Output of a DFT surrogate for real and hypothetical materials (not first-principles results)

## Ti(0001)/CaF2(111)
ML-r²SCAN+rVV10 with HSE06 band edges results
φBn: 2.44 eV

## K(110)/Li2O(111)
ML-r²SCAN+rVV10 with HSE06 band edges results
φBn: 3.52 eV

## Pd(111)/InTaO4(−111)
ML-r²SCAN+rVV10 with HSE06 band edges results
φBn: 2.54 eV

## Ir(001) on BiOCl(001) (matlockite structure)
ML-r²SCAN+rVV10 with HSE06 band edges results
φBn: 0.18 eV

## Na(110)/SnO2(101)
ML-r²SCAN+rVV10 with HSE06 band edges results
φBn: -0.51 eV

## Pd(001)/YVO4(100)
ML-r²SCAN+rVV10 with HSE06 band edges results
φBn: 0.75 eV

## CoAl(110)/Na2O(110)
ML-r²SCAN+rVV10 with HSE06 band edges results
φBn: 0.50 eV

## Cd(0001)/LiTaO3(10−10)
ML-r²SCAN+rVV10 with HSE06 band edges results
φBn: 0.94 eV

## Sb(0001)/Sr-terminated SrHfO3(101)
ML-r²SCAN+rVV10 with HSE06 band edges results
φBn: 3.75 eV

## AgMg(110) on GeO2(110) (rutile structure)
ML-r²SCAN+rVV10 with HSE06 band edges results
φBn: 0.43 eV

## Sn(100)/LaOBr(001)
ML-r²SCAN+rVV10 with HSE06 band edges results
φBn: 1.50 eV

## Ta(110)/corundum-type In2O3(01−12)
ML-r²SCAN+rVV10 with HSE06 band edges results
φBn: -0.66 eV